Values estimated by a neural network for known or invented materials:

[ML-r²SCAN+rVV10] triclinic C12H8O10P2W2 (P-1, no. 2): bulk modulus B_0 = 12.0 GPa
[ML-r²SCAN] Ba2IrPdIn4 (Amm2): bulk modulus B_0 = 48.8 GPa
[ML-r²SCAN] monoclinic Co2Cu2Ir2TiHf (Pm, no. 6): bulk modulus B_0 = 197 GPa
[ML-r²SCAN] AgAu4Sn (C2/m): bulk modulus B_0 = 117 GPa
[ML-r²SCAN] orthorhombic PbRh4AuNi2 (Pmmn, no. 59): bulk modulus B_0 = 176 GPa
[ML-r²SCAN] cubic CaV4Ti (F-43m, no. 216): bulk modulus B_0 = 90 GPa
[ML-r²SCAN+rVV10] trigonal PbZr2S6 (P-31m, no. 162): bulk modulus B_0 = 35.1 GPa
[ML-r²SCAN] orthorhombic Zn5Au2Sc (Immm, no. 71): bulk modulus B_0 = 99 GPa
[ML-r²SCAN] Ga3Sc2Nd3O12 garnet: bulk modulus B_0 = 161 GPa
[ML-r²SCAN] hexagonal Sc2SiS (P6_3/mmc, no. 194): bulk modulus B_0 = 90 GPa
[ML-r²SCAN+rVV10] orthorhombic CuPTeS (I2_12_12_1, no. 24): bulk modulus B_0 = 46.8 GPa
[ML-r²SCAN] tetragonal YSiBO5 (I4cm, no. 108): bulk modulus B_0 = 170 GPa
[ML-r²SCAN] tetragonal Sc3Ba4O10 (I4/mmm, no. 139): bulk modulus B_0 = 111 GPa
[ML-r²SCAN] tetragonal Sn2ScY3Li16Sb6 (P4/mmm, no. 123): bulk modulus B_0 = 44.2 GPa
[ML-r²SCAN] tetragonal Cu3InTi8Ta4 (I4/mmm, no. 139): bulk modulus B_0 = 139 GPa
[ML-GGA-PBEsol] monoclinic W2V4C5 (C2/m, no. 12): bulk modulus B_0 = 288 GPa